Machine-learning estimates for known or invented materials (not simulated directly).

ML-r2SCAN gives the rubidium–niobium anti-site defect pair in rubidium niobate (R3c) (charge: 0) an energy required to interchange two atoms on nearby lattice sites of 5.12 eV.